Estimates for ideal, clean interfaces

At the surrogate r²SCAN+rVV10 level, I4/mcm V5Si3(101) on P6/mmm LaZn5(11-21) shows a separation work of 3.5 J m⁻².
At the surrogate r²SCAN+rVV10 level, Zr(0001) on HfO2(001) (tetragonal zirconia structure) (remark: this method failed a lab check: a work of adhesion's change between two substrates) shows an ideal work of separation (W$_{sep}$) of 2.42 J m⁻².
According to surrogate r²SCAN+rVV10, I4/mmm Rb$_2$HgO$_2$ (001)/R$\bar{3}$m NaHoS$_2$ (0001) has a separation work of 0.68 J m⁻².
At the surrogate r²SCAN+rVV10 level, P-3m1 Sc2C(0001) on Cm ScAl3N4(010) [wurtzite (11-20)] (remark: this method failed a lab check: work of separation) shows a separation work of 2.26 J m⁻².
According to surrogate r²SCAN+rVV10, P6$_3$/mmc Ti$_2$GaC (0001)/P6$_3$/mcm Hf$_5$Si$_3$ (10$\bar{1}$0) has a separation work of 4.27 J m⁻².
According to surrogate r²SCAN+rVV10, P6$_3$/mmc niobium diselenide (0001)/Cmcm nickel monoboride (010) has a separation work of 1.28 J m⁻².
According to surrogate r²SCAN+rVV10, P$\bar{6}$m2 tantalum nitride (10$\bar{1}$0)/Fd$\bar{3}$m bismuth ruthenate (100) has a separation work of 1.01 J m⁻².
At the surrogate r²SCAN+rVV10 level, Cmcm YGe(010) on I4/mmm Pt2Si(101) shows a separation work of 2.64 J m⁻².
According to surrogate r²SCAN+rVV10, Pbam Ru5Si3(010) on P6/mmm LaZn5(10-10) has a separation work of 4.26 J m⁻².
According to surrogate r²SCAN+rVV10, I4/mcm Nb5Si3(100) on R-3c Fe2O3(10-11) (remark: this method failed a lab check: work of separation) has a separation work of 3.54 J m⁻².
According to surrogate r²SCAN+rVV10, Fm-3m Pt(100) on Fm-3m CaF2(111) (remark: this method failed a lab check: work of separation) has a separation work of 0.46 J m⁻².
At the surrogate r²SCAN+rVV10 level, Pnnm nickel diantimonide (010)/Pna2$_1$ cadmium diphosphide (100) (remark: this method failed a lab check: work of separation) shows a separation work of 0.89 J m⁻².
At the surrogate r²SCAN+rVV10 level, F$\bar{4}$3m aluminum phosphide (100)/P4/nmm lanthanum oxychloride (001) shows a separation work of 0.35 J m⁻².
At the surrogate r²SCAN+rVV10 level, ruthenium aluminide (110) deposited on tin monoxide (001) (litharge type) (remark: this method failed a lab check: a work of adhesion's change between two substrates) shows an ideal work of separation (W$_{sep}$) of 1.58 J m⁻².
According to surrogate r²SCAN+rVV10, F$\bar{4}$3m cadmium sulfide (111)A/P6$_3$/mmc lithium arsenide (0001) has a separation work of 1.31 J m⁻².
At the surrogate r²SCAN+rVV10 level, P4/mmm Ba2Nb5O9(001) on P63/mmc Pt2B(10-10) shows a separation work of 1.89 J m⁻².
At the surrogate r²SCAN+rVV10 level, cerium (111) deposited on magnesium oxide (110) (rock salt type) (remark: this method failed a lab check: a work of adhesion's change between two substrates) shows an ideal work of separation (W$_{sep}$) of 2.26 J m⁻².
According to surrogate r²SCAN+rVV10, Fm$\bar{3}$m platinum (111)/P4/nmm Ba$_2$OTe (001) (remark: this method failed a lab check: work of separation) has a separation work of 1.33 J m⁻².
According to surrogate r²SCAN+rVV10, R$\bar{3}$m RbDyS$_2$ (0001)/R$\bar{3}$m calcium cyanamide (01$\bar{1}$2) has a separation work of 0.18 J m⁻².
According to surrogate r²SCAN+rVV10, Pm$\bar{3}$m praseodymium hexaboride (111)/I4/mmm KAgO (101) (remark: this method failed a lab check: work of separation) has a separation work of 0.62 J m⁻².
At the surrogate r²SCAN+rVV10 level, Pm$\bar{3}$m NdCd (110)/Pna2$_1$ cadmium diphosphide (100) (remark: this method failed a lab check: work of separation) shows a separation work of 1.55 J m⁻².
At the surrogate r²SCAN+rVV10 level, Pm$\bar{3}$n Nb$_3$Te (100)/Fm$\bar{3}$m palladium (100) shows a separation work of 4.42 J m⁻².
At the surrogate r²SCAN+rVV10 level, I4/mmm TiH2(101) on P-62m TaN(11-20) shows a separation work of 2.88 J m⁻².
According to surrogate r²SCAN+rVV10, I4/mcm dicobalt boride (101)/I$\bar{4}$2d zinc germanium phosphide (110) (remark: this method failed a lab check: work of separation) has a separation work of 2.6 J m⁻².
At the surrogate r²SCAN+rVV10 level, Fd$\bar{3}$m TiW (111) [bcc (111)]/P6$_3$/mmc Mo$_2$GaC (0001) shows a separation work of 5.1 J m⁻².
According to surrogate r²SCAN+rVV10, P63/mmc Ti2AlN(10-10) on P42/mnm SnO2(101) (remark: this method failed a lab check: work of separation) has a separation work of 2.85 J m⁻².
At the surrogate r²SCAN+rVV10 level, Fm$\bar{3}$m calcium (100)/Cmcm SrSn (010) shows a separation work of 0.72 J m⁻².
At the surrogate r²SCAN+rVV10 level, I4/mmm ZrAl3(001) on P4/nmm LaSF(101) (remark: this method failed a lab check: work of separation) shows a separation work of 1.22 J m⁻².
According to surrogate r²SCAN+rVV10, P4/mbm Nb$_3$B$_2$ (111)/P6$_3$/mmc Pt$_2$Si$_3$ (0001) has a separation work of 3.79 J m⁻².
At the surrogate r²SCAN+rVV10 level, P4/mmm titanium aluminide (110)/I$\bar{4}$ zinc aluminum selenide (001) (remark: this method failed a lab check: work of separation) shows a separation work of 1.58 J m⁻².
At the surrogate r²SCAN+rVV10 level, cerium (111) deposited on yttrium orthoaluminate (001) (orthorhombic perovskite type) (remark: this method failed a lab check: a work of adhesion's change between two substrates) shows an ideal work of separation (W$_{sep}$) of 1.88 J m⁻².
At the surrogate r²SCAN+rVV10 level, vanadium (110) deposited on niobium pentoxide (110) (B-type pentoxide type) (remark: this method failed a lab check: a work of adhesion's change between two substrates) shows an ideal work of separation (W$_{sep}$) of 3.11 J m⁻².